Machine-learning estimates, not calculations

When a film of BaSrTi$_{2}$O$_{6}$ (110) [I4mm] [perovskite (100)] on NaCl (100) [Fm$\bar{3}$m] is calculated with estimated r2SCAN+rVV10, the work of separation is 1.09 J/m².
We ran estimated r2SCAN+rVV10 on a film of SrSn$_{2}$As$_{2}$ (0001) [R$\bar{3}$m] on Ta (100) [Im$\bar{3}$m] and found that its work of separation is 2.08 J/m².